Output of a DFT surrogate for real and hypothetical materials:

Calculations on a neutral zirconium monovacancy (VZr) in ZrSc₂C₂ (space group P-3) (Zr-rich chemical potentials) with ML-r2SCAN meta-GGA yield an E_f of 5.34 eV.

With ML-r2SCAN meta-GGA, we obtain for a neutral molybdenum monovacancy (VMo) in TaMoGaO₆ (space group P4₂nm) (Mo-rich chemical potentials) an E_f of 4.47 eV.

With ML-HSE06 hybrid DFT, we obtain for a neutral oxygen monovacancy (VO) in WBi₂Ag₂Ga₂O₁₀ (space group P-1) (O-rich chemical potentials) an E_f of 3.28 eV.

Calculations on a neutral hafnium monovacancy (VHf) in Pt₆HfSc (space group P6₃/mmc) (Hf-rich chemical potentials) with ML-r2SCAN meta-GGA yield an E_f of 5.73 eV.

Calculations on a neutral oxygen monovacancy (VO) in ZrZnBi₂O₆ (space group R3) (O-rich chemical potentials) with ML-r2SCAN meta-GGA yield an E_f of 4.04 eV.

Calculations on a neutral copper monovacancy (VCu) in CuGePS (space group Pca2₁) (Cu-rich chemical potentials) with ML-r2SCAN meta-GGA yield an E_f of 0.66 eV.

With ML-r2SCAN meta-GGA, we obtain for a neutral O vacancy in Sr2PbO4 (space group Pbam) (O-rich) an E_f of 2.90 eV.

Calculations on a neutral nickel monovacancy (VNi) in Pt₃MoNi₈Zr₄ (space group Cmcm) (Ni-rich chemical potentials) with ML-r2SCAN meta-GGA yield an E_f of 1.51 eV.

With ML-r2SCAN+rVV10, we obtain for a neutral barium monovacancy (VBa) in Hf₃Ba₄S₁₀ (space group I4/mmm) (Ba-rich chemical potentials) an E_f of 6.85 eV.

With ML-r2SCAN+rVV10, we obtain for a neutral calcium monovacancy (VCa) in Ca₄Mo₂Au (space group R-3m) (Ca-rich chemical potentials) an E_f of 1.67 eV.

Calculations on a neutral Fe vacancy in FeCo3 (space group Pm-3m) (Fe-rich) with ML-r2SCAN meta-GGA yield an E_f of 1.95 eV.

Calculations on a neutral In vacancy in BiInO3 (space group P42/mnm) (In-rich) with ML-r2SCAN meta-GGA yield an E_f of 6.99 eV.

Calculations on a neutral O vacancy in CuSr7Ir4Ta4O24 (space group P1) (O-rich) with ML-r2SCAN meta-GGA yield an E_f of 4.00 eV.

Calculations on a neutral thallium monovacancy (VTl) in W₂NdTlO₈ (space group I-4) (Tl-rich chemical potentials) with ML-r2SCAN meta-GGA yield an E_f of 1.88 eV.

With ML-r2SCAN meta-GGA, we obtain for a neutral germanium monovacancy (VGe) in Ge₂Ir₂Pr (space group R-3m) (Ge-rich chemical potentials) an E_f of 1.69 eV.

Calculations on a neutral indium monovacancy (VIn) in silver indium telluride (space group Pna2₁) (In-rich chemical potentials) with ML-r2SCAN meta-GGA yield an E_f of 2.69 eV.

With ML-r2SCAN meta-GGA, we obtain for a neutral gadolinium monovacancy (VGd) in TaGd₂O₅ (space group Pnma) (Gd-rich chemical potentials) an E_f of 3.18 eV.

With ML-r2SCAN meta-GGA, we obtain for a neutral zirconium monovacancy (VZr) in FeHfZr₂ (space group P4/mmm) (Zr-rich chemical potentials) an E_f of 2.35 eV.

With ML-r2SCAN meta-GGA, we obtain for a neutral rhodium monovacancy (VRh) in Rh₄MgSc₂Ge₃ (space group P-4m2) (Rh-rich chemical potentials) an E_f of 1.22 eV.

With ML-r2SCAN meta-GGA, we obtain for a neutral yttrium monovacancy (VY) in Zn₁₆Y₂Si (space group R3m) (Y-rich chemical potentials) an E_f of 3.30 eV.

Calculations on a neutral oxygen monovacancy (VO) in Ag₄NiO (space group I4/mmm) (O-rich chemical potentials) with ML-r2SCAN meta-GGA yield an E_f of 2.27 eV.

With ML-r2SCAN meta-GGA, we obtain for a neutral tellurium monovacancy (VTe) in CaSr₈BaGe₄Te₈ (space group P2₁/m) (Te-rich chemical potentials) an E_f of 4.25 eV.

Calculations on a neutral O vacancy in Sr3Mn2AlO9 (space group P-3m1) (O-rich) with ML-r2SCAN meta-GGA yield an E_f of 0.54 eV.

Calculations on a neutral yttrium monovacancy (VY) in ScY₇Na₆O₁₈ (space group P2₁/m) (Y-rich chemical potentials) with ML-r2SCAN meta-GGA yield an E_f of 12.49 eV.

Calculations on a neutral palladium monovacancy (VPd) in Pd₄AsTe₃ (space group I4/mmm) (Pd-rich chemical potentials) with ML-r2SCAN+rVV10 yield an E_f of 0.82 eV.

With ML-r2SCAN+rVV10, we obtain for a neutral sulfur monovacancy (VS) in AlAg₂TlS₄ (space group I-4) (S-rich chemical potentials) an E_f of 1.63 eV.

With ML-r2SCAN meta-GGA, we obtain for a neutral Al vacancy in Gd12Al12SnO37 (space group Pm) (Al-rich) an E_f of 5.37 eV.

With ML-r2SCAN meta-GGA, we obtain for a neutral oxygen monovacancy (VO) in Gd₂C₃O₉ (space group I2₁3) (O-rich chemical potentials) an E_f of 4.34 eV.

Calculations on a neutral S vacancy in NaSr4SiS4 (space group Pban) (S-rich) with ML-r2SCAN meta-GGA yield an E_f of 5.09 eV.

With ML-r2SCAN+rVV10, we obtain for a neutral selenium monovacancy (VSe) in HPd₂Se₄ (space group P2/m) (Se-rich chemical potentials) an E_f of 1.07 eV.

With ML-r2SCAN meta-GGA, we obtain for a neutral palladium monovacancy (v_Pd) in VPdS₂ (space group Ibam) (Pd-rich chemical potentials) an E_f of 0.90 eV.

With ML-r2SCAN meta-GGA, we obtain for a neutral oxygen monovacancy (VO) in GaScAs₂O₈ (space group R3m) (O-rich chemical potentials) an E_f of 2.18 eV.